Output of a DFT surrogate for materials that may not exist (not calculations).

- GaN with a Mg₀.₉Ge₀.₁O₁.₁ overlayer: ML-r2SCAN with hybrid band edges (remark: a learned potential made the glass; this method failed a lab check) conduction band lineup (Mg₀.₉Ge₀.₁O₁.₁ measured from GaN) 0.95 eV
- glassy Mg-W-O (cation ratio Mg:W = 52:48): ML-r2SCAN+rVV10 (remark: a learned potential made the glass) per-atom formation energy -2.55 eV atom⁻¹
- intermetallic Hf₂VNiPd₁₃ (space group R-3): ML-r²SCAN formation energy per atom -0.48 eV atom⁻¹
- WSSe monolayer (S side down)/Nb₂CS₂ interface: ML-r2SCAN+rVV10 with HSE06 band edges (remark: this method failed a lab check) barrier height ΦBn 1.51 eV
- Mg₂Ge₃O₈ (space group C2/c): ML-r2SCAN, quasi-harmonic to first order αV/3 at 300 K (r2SCAN) 6.5 ppm/K
- Pt₃La–HfO₂ interface: ML-r²SCAN (remark: a learned potential made the glass; this method failed a lab check) effective metal work function 4.12 eV
- Fm-3m KCl(100) on I4/mmm CsAuCl3(001): ML-r2SCAN+rVV10 with HSE06 band edges valence band lineup (KCl measured from CsAuCl₃) -1.89 eV
- praseodymium zinc antimonide Pr₆ZnSb₂ (space group P-62m), neutral vacant Sb site (VSb), Sb-rich: ML-r2SCAN+rVV10 formation energy 4.36 eV
- barium manganese sulfide BaMnS₃ (space group Pnma): ML-r²SCAN static εr 19.7
- AgScO₂(0001) [R-3m]/BaCu₂Se₂(001) [Pnma] junction: ML-r2SCAN+rVV10 (remark: this method failed a lab check) work of separation W_sep 1.82 J/m^2
- InₓAl₁₋ₓAs (x = 0.25)/AlₓGa₁₋ₓAs (x = 0.0625) on a (001) AlP substrate: ML-HSE06 + SOC (remark: this method failed a lab check) valence band lineup (In₀.₂₅Al₀.₇₅As measured from Al₀.₀₆₂₅Ga₀.₉₃₇₅As) -0.29 eV
- Te₂SO₇(010) [Pmn2₁] with a XeF₃(010) [P2₁/c] overlayer: ML-r2SCAN+rVV10 with HSE06 band edges valence band lineup (XeF₃ measured from Te₂SO₇) -0.05 eV
- SrPdP₂O₈ (space group C2/m): ML-r²SCAN estimated energy gap 1.40 eV
- CdTe(100) [F-43m]/WC(10-10) [P-6m2] junction: ML-r2SCAN+rVV10 (remark: this method failed a lab check) work of separation W_sep 1.17 J/m^2
- hafnium niobium nitride Hf₄NbN₅ (space group R-3m), (0001) slab: ML-r²SCAN workfunction 4.08 eV
- Cs2Cd2Sn3Br2O14 (space group R3m): ML-r²SCAN (remark: without LO-TO splitting) highest optical phonon frequency at Γ 787 cm⁻¹